# Properties predicted by machine learning

We ran ML-r2SCAN+rVV10 with HSE06 band edges on P-4m2 HgCdTe2(100) [zincblende (110)] on Fddd Sc2S3(001) and found that its VBO (HgCdTe2 relative to Sc2S3) is 0.89 eV.
When the SrWO4(101)/Li3P(10-10) heterojunction, lattice match 2 is calculated with ML-r2SCAN+rVV10 with HSE06 band edges, the VBO (SrWO4 relative to Li3P) is -4.06 eV.
When In0.6875Ga0.3125As/In0.5Al0.5As0.625Sb0.375 on Si(001) is calculated with ML-HSE06 + SOC (remark: this method failed a lab check), the VBO (In0.6875Ga0.3125As relative to In0.5Al0.5As0.625Sb0.375) is -0.26 eV.
When Sr2MnO4 [P4122] is calculated with ML-DFT-r2SCAN, the estimated bandgap energy is 2.22 eV.